Ac2Pd5Au (No. 123), (001) facet / an ML model of the study of adsorption in HSE06+D4 (starting from r2SCAN's structures) / HSE06+D4 adsorption energy of hydrogen -0.7 eV